Output of a DFT surrogate for known or invented materials

Formula; Space group; Functional; Result
CdNiO4; Immm; ML-r2SCAN; αV/3 at 300 K 8 ppm/K
Y3La2Al3O12; Ia-3d; ML-r2SCAN, quasi-harmonic to first order; r2SCAN-calculated average linear thermal expansivity at T = 300 K 8 ppm/K
calcium copper titanate; Im-3; ML-r2SCAN, quasi-harmonic to first order; r2SCAN-calculated average linear thermal expansivity at T = 300 K 11 ppm/K
zinc tungstate; I41/a; ML-r2SCAN; αV/3 at 300 K 9 ppm/K
SrPd2Sn2; C2/m; ML-r2SCAN, quasi-harmonic to first order; r2SCAN-calculated average linear thermal expansivity at T = 300 K 15 ppm/K
SrScIO6; P-31c; ML-r2SCAN; αV/3 at 300 K 7 ppm/K
lithium uranate; Pnma; ML-r2SCAN, quasi-harmonic to first order; r2SCAN-calculated average linear thermal expansivity at T = 300 K 20 ppm/K
Zr9RuN4; Cmcm; ML-r2SCAN, quasi-harmonic to first order; r2SCAN-calculated average linear thermal expansivity at T = 300 K 7 ppm/K
As2MnO; I4mm; ML-r2SCAN; αV/3 at 300 K 14 ppm/K
ordered AlAs0.875P0.125; F-43m; ML-r2SCAN+rVV10; αV/3 at 300 K 4 ppm/K
ordered CoHg0.5Cd0.5; P-42m; ML-r2SCAN, quasi-harmonic to first order; r2SCAN-calculated average linear thermal expansivity at T = 300 K 19 ppm/K
BeCd7Te8; P21/m; ML-r2SCAN+rVV10; αV/3 at 300 K 6 ppm/K
Gd3BW2O12; Pnma; ML-r2SCAN+rVV10; αV/3 at 300 K 7 ppm/K
C21H14O2S; P21; ML-r2SCAN, quasi-harmonic to first order; r2SCAN-calculated average linear thermal expansivity at T = 300 K 21 ppm/K
Li4Ca3Ge2N6; C2/m; ML-r2SCAN, quasi-harmonic to first order; r2SCAN-calculated average linear thermal expansivity at T = 300 K 13 ppm/K
Rb8Ac5Y3Nb4O26; P-1; ML-r2SCAN, quasi-harmonic to first order; r2SCAN-calculated average linear thermal expansivity at T = 300 K 10 ppm/K
Sc2Pt2SbAs; C2; ML-r2SCAN, quasi-harmonic to first order; r2SCAN-calculated average linear thermal expansivity at T = 300 K 9 ppm/K
ordered Mg0.5Cd0.5Se; P-4m2; ML-r2SCAN+rVV10, quasi-harmonic to first order; r2SCAN-calculated average linear thermal expansivity at T = 300 K 4 ppm/K
ZnReN3; R3c; ML-r2SCAN, quasi-harmonic to first order; r2SCAN-calculated average linear thermal expansivity at T = 300 K 7 ppm/K
Tl2BeMo2Ge3N8; P63/mmc; ML-r2SCAN+rVV10, quasi-harmonic to first order; r2SCAN-calculated average linear thermal expansivity at T = 300 K 7 ppm/K
α-Li2MnSnS4; -; ML-r2SCAN, quasi-harmonic to first order; r2SCAN-calculated average linear thermal expansivity at T = 300 K 10 ppm/K
SrSnAs2; C2/c; ML-r2SCAN; αV/3 at 300 K 13 ppm/K
niobium nitride; P-62m; ML-r2SCAN, quasi-harmonic to first order; r2SCAN-calculated average linear thermal expansivity at T = 300 K 4 ppm/K
Al4ZrO8; C2/m; ML-r2SCAN; αV/3 at 300 K 4 ppm/K